Estimates for ideal, clean interfaces

| compound | method | remark | ideal work of separation [J m⁻²] |
|---|---|---|---|
| SnS(100)/Cs2S3(110) interface | ML-estimated r2SCAN+rVV10 | - | 0.25 |
| TbZn(111)/BaMg2Sb2(0001) interface | ML-estimated r2SCAN+rVV10 | this method failed a lab check: work of separation | 1.71 |
| InS(101)/Rb2PtCl6(111) interface | ML-estimated r2SCAN+rVV10 | - | 0.37 |
| hexagonal La(0001)/NaRhO2(0001) interface | ML-estimated r2SCAN+rVV10 | this method failed a lab check: work of separation | 1.53 |